Surrogate-model predictions

Sr2Nb5O9(001)/InAs(100) interface by estimated r2SCAN+rVV10 (remark: this method failed a lab check: work of separation) -> work of interfacial separation 1.25 J m-2
TiAl3(001)/Bi3Se4(0001) interface by estimated r2SCAN+rVV10 -> work of interfacial separation 2.02 J m-2
ZnTe(110)/InTaO4(110) interface by estimated r2SCAN+rVV10 -> work of interfacial separation 0.54 J m-2
Nb(110)/YZn(110) interface by estimated r2SCAN+rVV10 -> work of interfacial separation 2.93 J m-2
PdGa(110)/YB2(10-11) interface by estimated r2SCAN+rVV10 -> work of interfacial separation 2.83 J m-2
Zr9S2(001)/Y2Ge2O7(001) interface by estimated r2SCAN+rVV10 (remark: this method failed a lab check: work of separation) -> work of interfacial separation 1.69 J m-2
Al(100)/AgAlSe2(110) interface by estimated r2SCAN+rVV10 (remark: this method failed a lab check: work of separation) -> work of interfacial separation 0.75 J m-2
Cr(100)/WSe2(0001) interface by estimated r2SCAN+rVV10 (remark: this method failed a lab check: work of separation) -> work of interfacial separation 0.93 J m-2
Pd(111)/PdTe(10-10) interface by estimated r2SCAN+rVV10 -> work of interfacial separation 2.27 J m-2
Cu(111)/Sr2NI(11-20) interface by estimated r2SCAN+rVV10 (remark: this method failed a lab check: work of separation) -> work of interfacial separation 1.01 J m-2
TaGe2(10-10)/AlF3(10-14) interface by estimated r2SCAN+rVV10 (remark: this method failed a lab check: work of separation) -> work of interfacial separation 1.1 J m-2
CaZrO3(010)/K2MgH4(001) interface by estimated r2SCAN+rVV10 -> work of interfacial separation 1.39 J m-2
HoTl(110)/Au2O3(010) interface by estimated r2SCAN+rVV10 (remark: this method failed a lab check: work of separation) -> work of interfacial separation 4.88 J m-2
ZrW2(111)/Mo(110) interface by estimated r2SCAN+rVV10 -> work of interfacial separation 6.05 J m-2
P21/c Pd7Se2(001) on I-42d ZnGeAs2(100) by estimated r2SCAN+rVV10 (remark: this method failed a lab check: work of separation) -> work of interfacial separation 2.33 J m-2
AlGaAs2(112) [zincblende (110)]/Bi2TeO5(100) interface by estimated r2SCAN+rVV10 -> work of interfacial separation 0.59 J m-2
V3B2(110)/TiPtGe(110) interface by estimated r2SCAN+rVV10 (remark: this method failed a lab check: work of separation) -> work of interfacial separation 4.8 J m-2
P213 CoSi(100) on Im-3m Fe(110) by estimated r2SCAN+rVV10 -> work of interfacial separation 3.95 J m-2
Fe(110)/hexagonal CdSe(0001)A interface by estimated r2SCAN+rVV10 (remark: this method failed a lab check: work of separation) -> work of interfacial separation 1.64 J m-2
Sb2Te3(0001)/SrF2(111) interface by estimated r2SCAN+rVV10 -> work of interfacial separation 0.28 J m-2
cubic LaAlO3(110)/Ca3SiO(100) interface by estimated r2SCAN+rVV10 -> work of interfacial separation 1.13 J m-2
Pm-3n Mo3Si(111) on R-3 CaSnF6(01-12) by estimated r2SCAN+rVV10 (remark: this method failed a lab check: work of separation) -> work of interfacial separation 1.4 J m-2
I41md NbP(101) on I4/mmm Mn2Au(001) by estimated r2SCAN+rVV10 -> work of interfacial separation 3.35 J m-2
PdAs2(111)/Mg2Sn(111) interface by estimated r2SCAN+rVV10 (remark: this method failed a lab check: work of separation) -> work of interfacial separation 1.6 J m-2